Values estimated by a neural network for possibly hypothetical materials:

a-La₂₉.₈Sr₉.₉Ta₁.₇O₅₈.₇ by ML-r2SCAN+rVV10 (remark: a learned potential made the glass) => ρ 5.9 g/cm³
a-Mg₃₆.₂Ge₄.₅Ta₄O₅₅.₃ by ML-r2SCAN+rVV10 (remark: a learned potential made the glass) => ρ 4.1 g/cm³